Surrogate-model predictions for materials that may not exist (not calculations).

Al₃Pd₂Au (Fmmm, orthorhombic) | ML-DFT-r2SCAN | D(EF) with spin-orbit interaction 0.241 per eV per atom